At the ML-r²SCAN level, a (201) slab of orthorhombic CaZr3N4 (calcium zirconium nitride) (Cmmm) shows a ΔE_OOH* (r2SCAN) of 1.82 eV.